Estimated by a model fitted to DFT

Q: What does ML-r2SCAN+rVV10 give for a Pd$_3$S(110)/ZrW$_2$(110) stack?
A: The ideal work of separation is 4.9 J m-2.

Q: What does ML-r2SCAN+rVV10 give for Fm-3m Co2FeAl(110) on Fm-3m Rh2P(111)?
A: The ideal work of separation is 3 J m-2.

Q: What does ML-r2SCAN+rVV10 give for an In(101)/SrGa$_2$Te$_4$(110) stack (remark: this method failed a lab check: work of separation)?
A: The ideal work of separation is 0.8 J m-2.

Task: estimate the ML-r2SCAN+rVV10 result for Fd-3m LuRh2(111) on Pm-3m ZrRu(110).
Answer: ideal work of separation 4.3 J m-2

Task: estimate the ML-r2SCAN+rVV10 result for a Nb$_4$N$_5$(100)/hexagonal Co(10$\bar{1}$0) stack.
Answer: ideal work of separation 2.5 J m-2

Task: estimate the ML-r2SCAN+rVV10 result for the Ce(001)/ZrN(110) interface (remark: this method has passed no lab check, and failed one on pairs that react).
Answer: ideal work of separation 2.9 J m-2

Q: What does ML-r2SCAN+rVV10 give for a CuScO$_2$(10$\bar{1}$0)/Na$_2$O(110) stack?
A: The ideal work of separation is 1 J m-2.

Task: estimate the ML-r2SCAN+rVV10 result for a ThN(100)/MgAl$_2$O$_4$(100) stack (remark: this method failed a lab check: work of separation).
Answer: ideal work of separation 2.4 J m-2